Machine-learning estimates, not calculations

At the ML-estimated HSE06 level, a complex of a manganese atom occupying a molybdenum site and a lithium atom at an interstitial site in 2H-MoS2 [P63/mmc] (remark: shallow levels aren't counted) shows a ε(+1/0) measured down from the conduction band edge of 1.07 eV.
According to ML-HSE06, the Lu_Ti-Sc_Ti complex in anatase TiO2 has a stabilization energy of the pair in Lu_Ti(+1) + Sc_Ti(0) → Lu_Ti–Sc_Ti(+1) of 0.43 eV.